Approximate values from a learned model (not simulated directly)

Task: estimate the ML-hybrid DFT (HSE06) result for ReTl₂Br₅At (R3c, #161).
Answer: estimated band gap 2.28 eV

Task: estimate the ML-HSE06 with spin-orbit coupling result for Ca2ZrGa2SnBi5 (P-31m).
Answer: estimated band gap 0.00 eV

Q: What does ML-hybrid DFT (HSE06) give for AlMgBO₄ (P2₁, #4)?
A: The estimated band gap is 6.64 eV.

Task: estimate the ML-DD-r2SCANH with spin-orbit coupling result for Na₂RaGeS₄ (I222, #23).
Answer: estimated band gap 4.40 eV